Task: estimate the ML-r2SCAN with HSE06's shift result for amorphous Zr60Y27Nb13 oxide (remark: a learned potential made the glass; this method failed a lab check).
Answer: predicted Tauc gap 4.60 eV

Task: estimate the ML-r2SCAN with HSE06's shift result for amorphous Al39Hf31Lu30 oxynitride with 43% N (remark: a learned potential made the glass; this method failed a lab check).
Answer: predicted Tauc gap 3.74 eV

Q: What does ML-r2SCAN with HSE06's shift give for amorphous Hf7Te83Se10 (remark: a learned potential made the glass; this method failed a lab check)?
A: The predicted Tauc gap is 0.60 eV.

Task: estimate the ML-r2SCAN with HSE06's shift result for melt-quenched amorphous Ge28As8Te23S41 (at.%) (remark: a learned potential made the glass; this method failed a lab check).
Answer: predicted Tauc gap 1.12 eV